Machine-learning estimates, not calculations

Task: estimate the estimated HSE06 hybrid DFT result for a vacancy of Ge next to interstitial Cu in alpha-quartz GeO2 (space group P3121).
Answer: binding energy of the complex (> 0 is attractive) for (V(Ge)-Cu(i))^{2-} from V(Ge)^{3-} + Cu(i)^{1+} 4.83 eV

Task: estimate the ML-estimated HSE06 hybrid DFT result for the Ga(O)–Cu(i) complex in anatase TiO2 (space group I41/amd, no. 141).
Answer: binding energy of the complex (> 0 is attractive) for (Ga(O)-Cu(i))^{0} from Ga(O)^{1-} + Cu(i)^{1+} 0.59 eV

Q: What does ML-HSE06 hybrid DFT give for B on Zn's site next to Sn on Zn's site in wurtzite ZnO (space group P63mc)?
A: The binding energy of the complex (> 0 is attractive) for (B(Zn)-Sn(Zn))^{1+} from B(Zn)^{1+} + Sn(Zn)^{1+} + e⁻ is 0.43 eV.

Task: estimate the ML-estimated HSE06 hybrid DFT result for the K(W)–F(i) complex in 2H-WSe2.
Answer: binding energy of the complex (> 0 is attractive) for (K(W)-F(i))^{3-} from K(W)^{2-} + F(i)^{1-} 0.16 eV

Task: estimate the estimated HSE06 hybrid DFT result for the P(N)–Si(N) complex in wurtzite GaN (space group P63mc, no. 186).
Answer: binding energy of the complex (> 0 is attractive) for (P(N)-Si(N))^{0} from P(N)^{0} + Si(N)^{0} 0.42 eV

Task: estimate the ML-estimated HSE06 hybrid DFT result for the K(i)–K(i) complex in alpha-quartz SiO2 (space group P3221, no. 154).
Answer: binding energy of the complex (> 0 is attractive) for neutral pair from neutral constituents 3.9 eV

Task: estimate the ML-HSE06 hybrid DFT result for the Al(In)–Mg(Zn) complex in InGaZnO4 (space group P2/m, no. 10) (ordered alloy phase).
Answer: binding energy of the complex (> 0 is attractive) for E_F at the VBM 0.01 eV

Task: estimate the ML-estimated HSE06 hybrid DFT result for the As(Si)–Ga(C) complex in 4H-SiC.
Answer: binding energy of the complex (> 0 is attractive) for (As(Si)-Ga(C))^{0} from As(Si)^{1+} + Ga(C)^{1-} 1.05 eV